# Surrogate-model predictions for real and hypothetical materials (not simulated directly)

AgInZn3ZrSe6 in P21/m by ML-r2SCAN+rVV10 -> hole mass 0.61 m_e
Cd2GeAs4 in Pnma, interstitial Li atom (Li_{i}) by an ML model of the study of a defect (r2SCAN, against HSE06's band edges) (remark: further charges may be stable) -> defect's formation energy in mid-gap, under the growth that favours it 0.54 eV
I-42d CuInS2(110) on I-4 Cu2ZnSnS4(100) by ML-r2SCAN+rVV10 with HSE06 band edges -> valence offset (film less substrate) 0.07 eV
amorphous Ti–Hf–Zr–Si–O (16 at.% Ti, 9.7 at.% Hf, 5.7 at.% Zr, 2 at.% Si and 66.7 at.% O) by ML-r2SCAN+rVV10 (remark: a learned potential made the glass) -> density 5.79 g/cm³
MnIr in contact with ZrO2 by ML-r²SCAN (remark: a learned potential made the glass) -> unrelaxed work of separation 2.42 J/m²
LaPt5 deposited on AlSb(001) by ML-r2SCAN with HSE06 band edges (remark: this method failed a lab check) -> electron barrier 0.97 eV
AgSc2Te in Cmcm by ML-r²SCAN -> bulk modulus 73 GPa
Au9Pt3Ba in Pmma by ML-r²SCAN -> estimated band gap 0.00 eV
TiSrBa2Ge2O9 in P-3m1 by ML-r²SCAN -> static permittivity 38.7
AgPt9Rh2 in P4/mmm by ML-HSE -> estimated band gap 0.00 eV
LaCuOS(001)/NiO(100) interface by ML-r2SCAN+rVV10 (remark: this method failed a lab check) -> work of separation 1.35 J/m²
K2RbNaHgP2 in R-3m, at 300 K by ML-r2SCAN+rVV10 -> isotopically pure lattice thermal conductivity 1.42 W/(m K)